Sr2CuP2 in Cmc21 / ML-r2SCAN+rVV10 (remark: without LO-TO splitting) / top zone-centre optical mode 304 cm^-1
Sr3ScRhO6 in R-3c, #167 / ML-r2SCAN (remark: without LO-TO splitting) / top zone-centre optical mode 607 cm^-1
Hf8TiTeC9 in P3m1, #156 / ML-r2SCAN (remark: without LO-TO splitting) / top zone-centre optical mode 737 cm^-1
BaCl2 in P-62m / ML-r2SCAN+rVV10 (remark: without LO-TO splitting) / top zone-centre optical mode 211 cm^-1
BaCuScS2Se in Cmcm, #63 / ML-r2SCAN+rVV10 (remark: without LO-TO splitting) / top zone-centre optical mode 307 cm^-1
Na2HfS3 in C2/m, #12 / ML-r2SCAN (remark: without LO-TO splitting) / top zone-centre optical mode 323 cm^-1
Li2Mg2Si4Se11 in P-1, #2 / ML-r2SCAN (remark: without LO-TO splitting) / top zone-centre optical mode 501 cm^-1
Rb4AgBr5 in I4, #79 / ML-r2SCAN+rVV10 (remark: without LO-TO splitting) / top zone-centre optical mode 136 cm^-1
Fe5AlSi4 in P4/mmm, #123 / ML-r2SCAN (remark: without LO-TO splitting) / top zone-centre optical mode 467 cm^-1
Sr2AuP in R3m, #160 / ML-r2SCAN+rVV10 (remark: without LO-TO splitting) / top zone-centre optical mode 213 cm^-1
CeO2 in Fm-3m / ML-r2SCAN (remark: without LO-TO splitting) / top zone-centre optical mode 443 cm^-1
Rb2Cr3Cl2F6 in P21/c / ML-r2SCAN+U (remark: without LO-TO splitting) / top zone-centre optical mode 534 cm^-1
YCuF4 in I41/a, #88 / ML-r2SCAN (remark: without LO-TO splitting) / top zone-centre optical mode 451 cm^-1
Cs4Sn2Hg2Te11Se in C2, #5 / ML-r2SCAN+rVV10 (remark: without LO-TO splitting) / top zone-centre optical mode 215 cm^-1
CeTh2P2N2 in R-3m, #166 / ML-r2SCAN (remark: without LO-TO splitting) / top zone-centre optical mode 504 cm^-1
La4GdY3Te12 in R32 / ML-r2SCAN+rVV10 (remark: without LO-TO splitting) / top zone-centre optical mode 166 cm^-1